In place of calculations or measurements, all entries below give a machine-learned model's estimate of what the named method would yield. Some random noise has been added.

Surrogate r2SCAN puts the interfacial segregation energy for Mg occupying one Si site at the boundary between Si(110) and a film of TaGe2 (remark: an idealized interface) at -2.97 eV.
The surrogate r2SCAN number for the segregation energy (energy change on moving the dopant from inside the semiconductor to its most stable interface site) of an interface between NbO and Si(111) containing one P atom in place of a host Si atom (remark: an idealized interface) is -1.7 eV.
For Zn at an interstitial site at the interface of Ge(111) with an overlayer of Hf5Ge3 (remark: an idealized interface), the bulk-to-interface transfer energy (dopant energy at the best interface site minus that in the semiconductor) at the surrogate r2SCAN level of theory is -1.4 eV.
For a single Co interstitial located at the Ge(110)/Lu3Si5 (AlB2 type with ordered vacancies) boundary (remark: an idealized interface), surrogate r2SCAN gives the segregation energy per dopant atom as -1.70 eV.
Surrogate r2SCAN | an interface between amorphous Ga2O3 and Si3Ge(001) containing Zn at a site normally held by Si (remark: an idealized interface; a learned potential made the glass) | segregation energy | about -1.3 eV
The surrogate r2SCAN result for the interfacial dopant segregation energy of Be substituting for Si at the interface that SiGe(001) forms with HfC (remark: an idealized interface) is -1.5 eV.
The segregation energy (dopant energy at the best interface site minus that inside the semiconductor) obtained with surrogate r2SCAN for an interface between Ni3Si and SiGe(001) containing the Ru_i defect (remark: an idealized interface) is -2.5 eV.
